Surrogate-model predictions

| Formula | Space group | System | Functional | Remark | Result |
|---|---|---|---|---|---|
| B1 MgO | - | Be on Mg's site next to interstitial F | ML-estimated HSE06 | shallow levels aren't counted | +1/0 charge-state transition energy above the VBM 0.9 eV |
| wurtzite AlN | P63mc | nearest-neighbor pair of an extra, interstitial Cr atom and Cd at an Al site | ML-HSE06 | - | binding energy (positive if they attract) (Cd_Al(-1) + Cr_i(+2) → Cd_Al–Cr_i(+1)) 1.59 eV |
| quartz-type GeO2 | - | interstitial Cr atom as a nearest neighbour of Zr occupying one Ge site | surrogate HSE06 | - | binding energy at E_F = the conduction band's bottom 0.58 eV |
| Si2N2O | Cmc21 | P migration by the interstitial mechanism, orthorhombic, charge 0 | estimated r2SCAN | - | hopping barrier for long-range diffusion 1 eV |
| 4H-SiC | - | Sb in place of one C atom paired with Zn replacing a Si atom | surrogate HSE06 | shallow levels aren't counted | transition level above valence band (0/-1) 1.44 eV |
| fcc Ni | - | Pt_Ni bound to a nearest-neighbour Ni vacancy | ML-predicted r2SCAN | - | activation energy for migration 1.42 eV |
| HfO2 | - | Hf-site Fe with an adjacent Hf vacancy, q = -3, polar orthorhombic | ML-estimated HSE06 | - | rate-limiting migration barrier 2.83 eV |
| α-Al2O3 | - | sulfur in place of one oxygen atom beside substitutional lanthanum on the aluminum sublattice | ML-predicted HSE06 | shallow levels aren't counted | ε(+4/+2) − E_V 0.86 eV |
| Y3Al5O12 | Ia-3d | selenium migration by the interstitial mechanism, garnet, charge +6 | ML-predicted r2SCAN | - | migration barrier 2.31 eV |
| α-quartz SiO2 | - | complex of an O vacancy and a C interstitial | estimated HSE06 | - | energy gain upon v_O(0) + C_i(+1) → v_O–C_i(+1) 2.08 eV |
| zinc-blende GaP | - | Se_P substitutional defect in the first coordination shell of one Nb atom in place of a host Ga atom | ML-estimated HSE06 | shallow levels aren't counted | +1/0 level relative to the VBM 1.67 eV |
| α-Ge | - | 1NN complex of the Li interstitial with the Cr interstitial | ML-HSE06 | shallow levels aren't counted | transition level above valence band (+2/+1) 0.33 eV |
| rhombohedral perovskite LaAlO3 | - | K_Al-N_i complex | estimated HSE06 | - | energy lowering upon pairing, K_Al(0) + N_i(+2) → K_Al–N_i(+2) 1.08 eV |
| ZrO2 | P21/c | Ni_Zr–V_Zr pair [+2], monoclinic | ML-HSE06 | - | migration energy 3.08 eV |
| zircon, ZrSiO4 | - | Ti occupying one Zr site immediately neighbouring the Sb-on-Zr substitution | ML-estimated HSE06 | - | binding energy (positive if they attract) (Sb_Zr(-1) + Ti_Zr(-1) → Sb_Zr–Ti_Zr(-2)) -0.11 eV |
| alpha-GaN | - | complex of a phosphorus atom occupying a gallium site and silicon at a gallium site | ML-estimated HSE06 | shallow levels aren't counted | thermodynamic charge transition level (+3/+1) from the valence band 2.38 eV |